Calculated results with some random noise added

| formula | space group | case | functional | remark | result |
|---|---|---|---|---|---|
| α-Al₂O₃ | - | V(Al)–V(O) pair | approximate HSE06 | v_Al can rearrange into a lower defect | pair binding energy ((V(Al)-V(O))¹⁻ formed from V(Al)³⁻ + V(O)²⁺, isolated defects minus complex) 3.8 eV |
| h-BN | P63/mmc | Mg on B's site next to a vacancy of N | approximate HSE06 | - | pair binding energy ((Mg(B)-V(N))¹⁺ formed from Mg(B)⁰ + V(N)¹⁺, isolated defects minus complex) 3.66 eV |
| monoclinic ZrO2 | P21/c | Al on Zr's site next to Ca on Zr's site | approximate HSE06 | the host may rearrange around Al_Zr–Ca_Zr(-1); the host may rearrange around Ca_Zr(0) | pair binding energy ((Al(Zr)-Ca(Zr))¹⁻ formed from Al(Zr)¹⁻ + Ca(Zr)⁰, isolated defects minus complex) 1.39 eV |
| cubic Y₂O₃ | - | Ge(Y)–N(O) pair | approximate HSE06 | some electrons of Ge_Y–N_O(-3) may be the host's own; some electrons of Ge_Y(-2) may be the host's own | pair binding energy ((Ge(Y)-N(O))³⁻ formed from Ge(Y)²⁻ + N(O)¹⁻, isolated defects minus complex) 0.02 eV |
| HfO₂ | Pca2₁ | Mg(Hf)–N(O) pair | approximate HSE06 | the host may rearrange around Mg_Hf(0) | pair binding energy ((Mg(Hf)-N(O))³⁺ formed from Mg(Hf)⁰ + N(O)³⁺, isolated defects minus complex) 3.49 eV |
| bixbyite In₂O₃ | - | V(In)–Hᵢ pair | approximate HSE06 | the host may rearrange around v_In–H_i(+1) | pair binding energy ((V(In)-Hᵢ)¹⁺ formed from V(In)⁰ + Hᵢ¹⁺, isolated defects minus complex) 1.31 eV |
| alpha-SnO | - | Na(Sn)–V(O) pair | approximate HSE06 | - | pair binding energy (neutral defects, isolated defects minus complex) 0.49 eV |
| GaN | - | As(N)–V(Ga) pair | approximate HSE06 | As_N–v_Ga can rearrange into a lower defect | pair binding energy ((As(N)-V(Ga))²⁻ formed from As(N)⁰ + V(Ga)²⁻, isolated defects minus complex) 2.43 eV |